Rough figures, taken from calculations and perturbed at random

Crystal, Symmetry, Case, Theory, Remark, Result
hexagonal GaN, -, substitutional B on the Ga site paired with an interstitial H atom, approximate HSE06, -, association energy for Fermi energy at the valence band edge (positive if bound) 1.53 eV
tetragonal GeO₂, -, substitutional Si on the Ge site paired with a vacancy on the O sublattice, approximate HSE06, -, association energy for Si_Ge× + V_O•• -> (Si_Ge–V_O)•• (positive if bound) 0.49 eV
HfO₂, "Pca2₁, no. 29", substitutional Al on the Hf site paired with substitutional Mg on the Hf site, approximate HSE06, the host may rearrange around Al_Hf–Mg_Hf(0); the host may rearrange around Mg_Hf(0), association energy for Al_Hf× + Mg_Hf× -> (Al_Hf–Mg_Hf)× (positive if bound) 1.24 eV
HfZrO₄, "Pc, no. 7", "substitutional Sc on the Hf site paired with substitutional Si on the Hf site, chemically ordered alloy", approximate HSE06, -, association energy for Sc_Hf′ + Si_Hf× -> (Sc_Hf–Si_Hf)′ (positive if bound) -0.15 eV